Approximate values from a learned model for real and hypothetical materials (not simulated directly)

Compound	Theory	Remark	CBO (Zr0.9La0.1O1.95 minus GaN) [eV]
a-Zr0.9La0.1O1.95 deposited on GaN	ML-r2SCAN with hybrid band edges	a learned potential made the glass; this method failed a lab check	1.4